| Compound | Symmetry | Functional | Workfunction [eV] |
|---|---|---|---|
| Ba3Sr6Al7Si7(001) surface | Pmm2, No. 25 | ML-r²SCAN | 2.02 |